Estimates, from a fitted model

ML-estimated Debye temperature Θ_D [kelvin]
Lu0.44Sc0.56MnSi, 400
Zr4Sr2O, 248
cubic Mg3AlCo2 (#227), 425
PPd2, 199
O24Li24F6WS16, 386
LaNi2P0.13Ge1.87, 310
Nd6TmMn6Ga3Sn6, 245
HgAs2, 166
As3Ge5, 292
ErCoBGa, 375
HfHgAg2Te4, 129
FePd2Sb2, 227
FeB2N, 797
TiAs2, 442
CaMn1.9Ba0.1As2, 289
YbY4Tl3Cu9O18, 340
hexagonal Sn0.8Sb0.2Au (#194), 154
Ca2Cu3.6Au2.4P5, 240
MnZrSb2, 256
Hf0.24Ti0.76Ni0.98Sn, 399
PtBiS, 201
Pd0.6Rh0.4, 365
cubic LaNi (#221), 172
Hf3Ga2CoO10, 472
tetragonal YbSi3Pd (#107), 340
Ca2CdSe3, 236
hexagonal Co2Si5 (#194), 600
PrGa2Ir3, 331
SOsSi, 440
TbGeCo2B2, 481
BaGeSb, 205
Sr2CuSe0.5W0.5O6, 382